Estimated by a model fitted to DFT

Al(111) deposited on Mo(100) | estimated r²SCAN+rVV10 | work of separation W_sep 4.58 J m-2
Co(0001) on top of Ta-terminated 211 MAX-type Ta2AlC(0001) | estimated r²SCAN+rVV10 (remark: this method has passed no lab check, and failed one on pairs that react) | work of separation W_sep 5.2 J m-2
Au(100) deposited on RbNdSe2(10-14) | estimated r²SCAN+rVV10 (remark: this method failed a lab check: work of separation) | work of separation W_sep 0.87 J m-2
Ba5Sb4(100) deposited on CuNbO3(110) | estimated r²SCAN+rVV10 | work of separation W_sep 1.39 J m-2
Ti2InN(0001) deposited on RbHgF3(110) | estimated r²SCAN+rVV10 (remark: this method failed a lab check: work of separation) | work of separation W_sep 4.35 J m-2
Y3TaO7(100) deposited on Cu2ZnGeS4(110) | estimated r²SCAN+rVV10 | work of separation W_sep 0.91 J m-2
Zn(0001) on MgF2(101) (rutile structure) | estimated r²SCAN+rVV10 (remark: this method failed a lab check: a work of adhesion's change between two substrates) | work of separation W_sep 0.31 J m-2
YPt3(111) deposited on CaPdF6(11-20) | estimated r²SCAN+rVV10 (remark: this method failed a lab check: work of separation) | work of separation W_sep 2.73 J m-2
Pm-3m NiAl(110) on I-42d AgGaSe2(110) | estimated r²SCAN+rVV10 (remark: this method failed a lab check: work of separation) | work of separation W_sep 1.2 J m-2
MgTe2(100) deposited on Ag2BaSnS4(001) | estimated r²SCAN+rVV10 | work of separation W_sep 0.75 J m-2
F-43m YNiSb(110) on F-43m ZnTe(100) | estimated r²SCAN+rVV10 | work of separation W_sep 1.23 J m-2
trigonal La2O3(0001) deposited on Cu2O(111) | estimated r²SCAN+rVV10 | work of separation W_sep 1.34 J m-2